crystal; space group; case; theory; remark; result
rhombohedral indium(III) fluoride (InF3); R-3c; substitutional Ca impurity at the In site, in the growth environment that most promotes this defect; ML-r²SCAN with HSE06 band edges; further charges may be stable; midgap formation energy 1.14 eV
monoclinic AuLuSe; C2/m; -; ML-r²SCAN+rVV10; -; plasma energy ħω_p 1.91 eV
Cmc21 BaMgF4(010) on F-43m ZnTe(110); -; -; ML-r²SCAN+rVV10 with HSE06 band edges; -; barrier height for holes going from BaMgF4 to ZnTe -5.42 eV
orthorhombic As5NiTa2; Cmcm; (010) face; ML-r²SCAN+rVV10; -; E_surf 0.85 J/m^2